Approximate values from a learned model for materials that may not exist (not first-principles results):

Zn₆Ca₂As₃ in P6̄2m was studied in ML-r2SCAN, where its smallest intraband plasma frequency equals 1.50 eV. Fe₅Zr₂C₄ in Fmmm was studied in ML-r2SCAN, where its smallest intraband plasma frequency equals 2.44 eV. AuRh₆Cu₆Mg₃O₂ in P4̄2₁m was studied in ML-r2SCAN, where its smallest intraband plasma frequency equals 2.01 eV. NaRb2Ag2Cl7 in I4/mmm was studied in ML-r²SCAN+rVV10, where its smallest intraband plasma frequency equals 0.25 eV. Within ML-r2SCAN, Ir₄AgCa₃ in P4/mmm is found to have a smallest intraband plasma frequency of 2.44 eV. Co₆MnSc₅ in Immm was studied in ML-r2SCAN, where its smallest intraband plasma frequency equals 3.05 eV. Within ML-r2SCAN, AlGa₄NiY in P4/mmm is found to have a smallest intraband plasma frequency of 4.35 eV. Zn₃Co₂Ni₂ in Cmmm was studied in ML-r2SCAN, where its smallest intraband plasma frequency equals 4.50 eV. Rh₁₅Pt in P6̄m2 was studied in ML-r2SCAN, where its smallest intraband plasma frequency equals 7.15 eV. Within ML-r2SCAN, CaCu2Ir3 in P6/mmm is found to have a smallest intraband plasma frequency of 3.32 eV. CuBiAg₂Se₄ in I4̄2m was studied in ML-r²SCAN+rVV10, where its smallest intraband plasma frequency equals 1.72 eV. FeCu6Ca5 in Cmmm was studied in ML-r2SCAN, where its smallest intraband plasma frequency equals 2.89 eV. Within ML-r2SCAN, CrAsSe₂ in R3̄m is found to have a smallest intraband plasma frequency of 1.07 eV. Within ML-r2SCAN, Sc₅Se₅O₂ in C2/m is found to have a smallest intraband plasma frequency of 0.79 eV. Within ML-r2SCAN, Ba₂Ag₂F in Cc is found to have a smallest intraband plasma frequency of 1.29 eV. Au₃PtTi₂ in Fddd was studied in ML-r2SCAN, where its smallest intraband plasma frequency equals 1.81 eV. Ni₃CuMgY₈Ca₃ in P3 was studied in ML-r²SCAN+rVV10, where its smallest intraband plasma frequency equals 1.50 eV. CuZn₁₅Ni₄ in P4/mmm was studied in ML-r2SCAN, where its smallest intraband plasma frequency equals 6.75 eV. Sr₇Ga₇Ni₇GeRh₈ in P3̄ was studied in ML-r2SCAN, where its smallest intraband plasma frequency equals 1.49 eV. GaScGe₂ in I4/mmm was studied in ML-r2SCAN, where its smallest intraband plasma frequency equals 5.02 eV. Within ML-r2SCAN, RhOsHfCa in I4/mmm is found to have a smallest intraband plasma frequency of 4.84 eV. Within ML-r2SCAN, NbW3Mo8 in Cmm2 is found to have a smallest intraband plasma frequency of 7.00 eV. Within ML-r2SCAN, YPd4Ga8 in I4/mmm is found to have a smallest intraband plasma frequency of 4.23 eV. Within ML-r2SCAN, IrMoFe₃Al₁₈Mn in Cmmm is found to have a smallest intraband plasma frequency of 1.48 eV. ZrRhAuZn in I-4m2 was studied in ML-r2SCAN, where its smallest intraband plasma frequency equals 1.60 eV. Ba2Al4SnAs3 in P-4m2 was studied in ML-r²SCAN+rVV10, where its smallest intraband plasma frequency equals 1.09 eV. Within ML-r2SCAN, SnAg₂Co₃Zn₆ in I4̄ is found to have a smallest intraband plasma frequency of 2.87 eV. Au₄Pd₈Al₃Zr in P4/mmm was studied in ML-r2SCAN, where its smallest intraband plasma frequency equals 2.74 eV. Within ML-r2SCAN, Zn₈PdNi₂ in C2/m is found to have a smallest intraband plasma frequency of 5.65 eV. In₅PtIr₄ in P4/mmm was studied in ML-r2SCAN, where its smallest intraband plasma frequency equals 5.44 eV. Within ML-r2SCAN, Al₈Fe₄Sm in P3m1 is found to have a smallest intraband plasma frequency of 2.19 eV. GaCoTi in Pnma was studied in ML-r2SCAN, where its smallest intraband plasma frequency equals 2.02 eV.